# Predictions of a model fitted to DFT for possibly hypothetical materials (not calculations)

Formula, Symmetry, Case, Functional, Remark, Result
K2BSO4F3, P-1, (100) surface plane, ML-r2SCAN meta-GGA, -, ionization potential 6.6 eV
hexagonal CuS (0001)/tetragonal CdZnTe2 (100) [zincblende (110)], -, -, ML-r²SCAN+rVV10, this method failed a lab check, work of separation 0.6 J/m²
Ni/AlP (110) contact, -, -, ML-r2SCAN meta-GGA, -, interface energy 0.5 J/m²
Ta2PdSi3, P63/mmc, -, ML-r2SCAN meta-GGA, -, plasma frequency 3.0 eV
Ta14NbAl, Cmmm, -, ML-r2SCAN meta-GGA, -, predicted band gap 0.0 eV
Ni2WO5, C2/m, -, ML-r2SCAN meta-GGA, -, bulk modulus 88 GPa
CsCl-type TiTc (100)/monoclinic ZrO2 (11-1), -, -, ML-r²SCAN+rVV10, this method failed a lab check, work of separation 2.3 J/m²
Fe2MnGe, I4mm, "Fe interstitial migration, path: the easiest", ML-r²SCAN on a learned potential's paths, -, migration barrier 0.4 eV
Sc4In2O, P21/m, -, ML-DFT (PBEsol), -, bulk modulus 70 GPa
RbFe(SO4)2, P-3, -, ML-r²SCAN+U, without LO-TO splitting, highest zone-center phonon frequency 1262 cm⁻¹
RbN3, I4/mcm, (111) surface plane, ML-r²SCAN+rVV10, -, surface energy 0.3 J/m²
LiScOF4, P4/n, -, ML-r²SCAN+U+rVV10, -, predicted band gap 3.9 eV
Ag2CuIrCl6, P1, -, ML-r²SCAN+rVV10, -, mean electron effective mass 1.7 electron masses
Ba4GaNbO8, P21/c, -, ML-r2SCAN meta-GGA, -, electronic permittivity by r2SCAN 4.0
FeCoAl, P3m1, (0001) surface, ML-r2SCAN meta-GGA, -, surface energy 2.3 J/m²
AgC6O2N2H5Se, P21/c, -, ML-r2SCAN meta-GGA, -, electronic permittivity by r2SCAN 3.5